# Output of a DFT surrogate for possibly hypothetical materials (not first-principles results)

Q: What does ML-r2SCAN with HSE06 band edges give for the point defect F_O in Li8TaSb7O24 [R3, No. 146] (at the defect's most favorable μ limit) (remark: further charges may be stable)?
A: The E_form (EF at midgap) is -0.35 eV.

Task: estimate the ML-r2SCAN with hybrid band edges result for a 4H-SiC channel with an a-Lu0.5Ti0.5O1.5Sb0.17 dielectric (remark: a learned potential made the glass; this method failed a lab check).
Answer: conduction band offset (barrier for electrons) -0.25 eV

Q: What does ML-r2SCAN+rVV10 give for EuSnI4 [P2/c, No. 13] (T/K = 300)?
A: The lattice thermal conductivity κ_pure of isotopically pure material is 0.52 W m-1 K-1.

Q: What does ML-r²SCAN give for Ge in the Cu matrix (T = 550 K)?
A: The Gibbs energy of GB segregation is -0.39 eV.